A fitted model's guesses (not simulated directly).

| formula | space group | theory | shear modulus μ [GPa] |
|---|---|---|---|
| Ti3Nb2Bi | P-3m1, no. 164 | ML-DFT-r2SCAN | 40.2 |
| Ca2RhSn6 | Amm2, no. 38 | ML-DFT-r2SCAN | 27.9 |